Source of all values: a machine-learned model estimating the named method's output, not calculations or measurements. Some random noise has been added.

Q: What is the surrogate HSE06 binding energy E_b for neutral defects (positive if bound) for a defect pair of Ni substituting for La and an Au interstitial in hexagonal lanthanum oxide (P-3m1, trigonal)? A: 2.6 eV.
For reference, the surrogate r2SCAN dopant segregation energy (best interface site relative to the semiconductor interior, negative if the interface is preferred) for Cu at an interstitial site in the interfacial region of a-TaYO4/Si(001) (remark: an idealized interface; a learned potential made the glass) is about -0.7 eV.
In surrogate HSE06, the E_bind for neutral defects (positive if bound) associated with Be on Ga's site next to interstitial Li in zinc-blende GaAs (F-43m) is 1.9 eV.
Evaluating the impurity-modified work of separation for Al3Sc(111) on Al-ended V2AlC(0001) (211 MAX type) with B at a dose of 3.2e14 cm^-2 trapped beneath the film (remark: this method has passed no lab check, and failed one on pairs that react) with surrogate r²SCAN+rVV10 gives 2.5 J/m^2.
We consider a vacant C site complexed with an As atom occupying a Si lattice site in 3C-SiC (F-43m), for which the surrogate HSE06 complex binding energy for neutral defects (energy released on pairing) is 2.1 eV.
[surrogate r²SCAN+rVV10] The relaxed film-substrate work of separation for TiSi2(111) (C54 structure) coated with CoAl(110), with S at a coverage of 0.44 ML at the boundary (remark: this method has passed no lab check, and failed one on pairs that react) is 1.3 J/m^2.
For interstitial Co next to interstitial Pd in diamond cubic Si (Fd-3m), the binding energy (positive if they attract) (between neutral defects) expected from surrogate HSE06 is 1.34 eV.
Question: For the Mg-on-Ge substitution at the Mo/Ge(001) interface (remark: an idealized interface), what is the segregation energy (best interface site versus semiconductor bulk, negative values favour pile-up) in surrogate r2SCAN? Answer: -1.6 eV.
When the Cu_Ge–Au_i complex in zinc-blende Si0.5Ge0.5 (ordered mixed crystal) is treated with surrogate HSE06, the pair binding energy (neutral defects, positive = bound) is 1.3 eV.
Turning to a complex of substitutional Zr and substitutional Ge (Zr_Si–Ge_Si) in Si, the surrogate HSE06 complex binding energy (energy released on pairing) for neutral defects amounts to 0.53 eV.
[surrogate r2SCAN] The segregation energy per atom (most stable interface position minus a position inside the semiconductor) for interstitial W at the Ru/Ge(110) interface (remark: an idealized interface) is -4.6 eV.
With surrogate r2SCAN, the interface segregation energy (referenced to the dopant inside the semiconductor, negative if the best interface site attracts it) for Sc at an interstitial site at the ZrSi/Ge(001) interface (remark: an idealized interface) is -2.1 eV.
This section concerns Zr at an interstitial site at the junction of Sr5Ge3 (relaxed from COD 8101451) and Ge(110) (remark: an idealized interface), whose interfacial dopant segregation energy in surrogate r2SCAN is about -1.88 eV.
